Surrogate-model predictions for materials that may not exist (not calculations)

With ML-HSE06, we obtain for S-site Br in Cd5OS4 [I-4] (remark: further charges may be stable) a trap level Et − Ev (1-/0) of 2.18 eV. Calculations on Hf-site Al in HfS2 [P63/mmc] with ML-r2SCAN+rVV10 with HSE06 band edges (remark: further charges may be stable) yield a trap level Et − Ev (1-/0) of 0.33 eV. Calculations on the F vacancy in RbSbClF3 [P-1] with ML-HSE06 (remark: further charges may be stable) yield a trap level Et − Ev (1-/0) of 3.44 eV. Calculations on the S vacancy in PbMg7Hg4Zn4S16 [I-4] with ML-r2SCAN+rVV10 with HSE06 band edges (remark: further charges may be stable) yield a trap level Et − Ev (1-/0) of 1.69 eV. With ML-r2SCAN+rVV10 with HSE06 band edges, we obtain for Ba vacancy in BaS2 [C2/c] (remark: further charges may be stable) a trap level Et − Ev (1-/0) of 0.86 eV. Calculations on the Ba vacancy in BaSrLi2GaCoF12 [P-1] with ML-HSE06 (remark: further charges may be stable) yield a trap level Et − Ev (1-/0) of 1.17 eV. With ML-r2SCAN with HSE06 band edges, we obtain for Ag on the Ru site in Ag3RuO4 [P4122] (remark: further charges may be stable) a trap level Et − Ev (1-/0) of 0.79 eV. With ML-HSE06, we obtain for N on Se's site in CuBSe2 [I-42d] (remark: further charges may be stable) a trap level Et − Ev (1-/0) of 0.04 eV. With ML-DD-RSH-CAM, we obtain for Ga-site Mg in Ag2GaAlTe4 [I-4] (remark: further charges may be stable) a trap level Et − Ev (1-/0) of 0.02 eV. With ML-HSE06, we obtain for N on Se's site in RhSbSe [P213] (remark: further charges may be stable) a trap level Et − Ev (1-/0) of 0.60 eV. With ML-r2SCAN with HSE06 band edges, we obtain for S on As's site in MgSiAs2 [I-42d] (remark: further charges may be stable) a trap level Et − Ev (1-/0) of 1.54 eV. With ML-HSE06, we obtain for Ge-site Zn in Rb2GeF6 [P-3m1] (remark: further charges may be stable) a trap level Et − Ev (1-/0) of 2.66 eV. Calculations on Te on the La site in SrLaBiTe [F-43m] with ML-r2SCAN+rVV10 with HSE06 band edges (remark: further charges may be stable) yield a trap level Et − Ev (1-/0) of 0.50 eV. Calculations on S-site C in WS2 [R3m] with ML-r2SCAN+rVV10 with HSE06 band edges (remark: further charges may be stable) yield a trap level Et − Ev (1-/0) of 0.40 eV. With ML-r2SCAN with HSE06 band edges, we obtain for F-site O in BaSrNa2Te2F2 [P4mm] (remark: further charges may be stable) a trap level Et − Ev (1-/0) of 0.34 eV. With ML-r2SCAN+rVV10 with HSE06 band edges, we obtain for Sm-site Mg in NaSmSe2 [R-3m] (remark: further charges may be stable; 4f levels left out) a trap level Et − Ev (1-/0) of 0.33 eV. Calculations on S-site N in Ca2P2S6 [P21/c] with ML-r2SCAN with HSE06 band edges (remark: further charges may be stable) yield a trap level Et − Ev (1-/0) of 1.11 eV. Calculations on O vacancy in TcSnSi2O7 [C2] with ML-r2SCAN with HSE06 band edges (remark: further charges may be stable) yield a trap level Et − Ev (1-/0) of 2.05 eV. Calculations on Ga-site Ni in La8ZrGa8GeO28 [Pnma] with ML-r2SCAN with HSE06 band edges (remark: further charges may be stable) yield a trap level Et − Ev (1-/0) of 1.95 eV. Calculations on S-site Br in GeS2 [I-42d] with ML-HSE06 (remark: further charges may be stable) yield a trap level Et − Ev (1-/0) of 2.26 eV. With ML-DD-RSH-CAM, we obtain for F-site S in MgF2 [P42/mnm] (remark: further charges may be stable) a trap level Et − Ev (1-/0) of 8.49 eV. Calculations on Te on the Sb site in ScSbTe3 [R3m] with ML-r2SCAN+rVV10 with HSE06 band edges (remark: further charges may be stable) yield a trap level Et − Ev (1-/0) of 0.28 eV. Calculations on Li on Be's site in BePt4S5 [P-4m2] with ML-r2SCAN+rVV10 with HSE06 band edges (remark: further charges may be stable) yield a trap level Et − Ev (1-/0) of 0.04 eV. With ML-HSE06, we obtain for Bi-site Hf in BiF5 [I4/m] (remark: further charges may be stable) a trap level Et − Ev (1-/0) of 2.50 eV. Calculations on Te-site N in SbSiTe3 [R-3] with ML-HSE06 (remark: further charges may be stable) yield a trap level Et − Ev (1-/0) of 0.00 eV. With ML-r2SCAN with HSE06 band edges, we obtain for Hf on Y's site in YVO4 [Cmcm] (remark: further charges may be stable) a trap level Et − Ev (1-/0) of 4.80 eV. Calculations on the La vacancy in orthorhombic La2TiO5 with ML-HSE06 (remark: further charges may be stable) yield a trap level Et − Ev (1-/0) of 1.34 eV. Calculations on interstitial H in Ba2Nb2O7 [Cmc21] with ML-DD-RSH-CAM (remark: further charges may be stable) yield a trap level Et − Ev (1-/0) of 4.97 eV. With ML-r2SCAN with HSE06 band edges, we obtain for P-site C in SrSi7P10 [P1] (remark: further charges may be stable) a trap level Et − Ev (1-/0) of 0.21 eV. Calculations on O-site N in Zn2SiO4 [Pnma] with ML-HSE06 (remark: further charges may be stable) yield a trap level Et − Ev (1-/0) of 2.99 eV. With ML-HSE06, we obtain for C on Se's site in Mg2ZnSeS2 [Cmc21] (remark: further charges may be stable) a trap level Et − Ev (1-/0) of 1.79 eV. Calculations on interstitial I in CNI [P4/nmm] with ML-HSE06 (remark: further charges may be stable) yield a trap level Et − Ev (1-/0) of 1.95 eV.